These calculated values have been blurred a little, so none is exact

C [Fd-3m], Br migration by the interstitial mechanism, diamond-cubic, charge +1; approximate r2SCAN; migration barrier (in all three dimensions) 5.62 eV
SiC [F-43m], Sb migration by the interstitial mechanism, 3C, charge +3; approximate r2SCAN (remark: r2SCAN's barrier changed by -0.59 eV from the smaller supercell to the larger, so it may not be converged in the cell's size; In r2SCAN a form with the displaced host atom further from the guest, or the host further rearranged, lies up to 0.5 eV below the lowest compact form); migration barrier (in all three dimensions) 3.24 eV